Machine-learning estimates, not calculations

Formula; Theory; Remark; Work of interfacial separation [J m⁻²]
CoB(110)/Sr2NBr(10-14) interface; estimated r²SCAN+rVV10; this method failed a lab check: work of separation; 1.8
GaAs(100)/PbI2(0001) interface; estimated r²SCAN+rVV10; -; 0.2
Pm-3m AuZn(100) on Fm-3m Rb2TeCl6(100); estimated r²SCAN+rVV10; this method failed a lab check: work of separation; 0.3
Na(110)/BiOI(001) interface; estimated r²SCAN+rVV10; this method failed a lab check: work of separation; 0.5